These calculated values have been blurred a little, so none is exact

1. diamond cubic silicon in #227, Te–Te defect pair (TeSi–TeSi): approximate HSE association energy ((Te_Si–Te_Si)^{×} formed from Te_Si^{×} + Te_Si^{×}, isolated defects minus complex) 0.86 eV
2. ferroelectric orthorhombic hafnia, Sr–F defect pair (SrHf–FO): approximate HSE association energy ((F_O–Sr_Hf)′′′ formed from F_O′ + Sr_Hf′′, isolated defects minus complex) 0.33 eV